LaInO3 (Pnma), (201) surface by an ML model of the study of adsorption in HSE06+D4 (starting from r²SCAN's structures) → F* adsorption energy ΔE_ads (hybrid DFT, HSE06+D4) 0.23 eV